Estimates, from a fitted model

# ML-estimated Young's modulus [GPa]; ML-estimated heat of formation [eV/atom]
Fe2Hf0.8Ti0.2 = 212, -0.28
As2LuO2 = 99, -2.14
CdO2 = 110, -0.84
AlNi2 = 186, -0.49
O7PTb3 = 167, -3.62
Re3Ge6.6As0.4 [Cmcm] = 253, -0.05
RuSb3 = 144, -0.23
Ta1.9Hf0.1C0.963 = 347, -0.67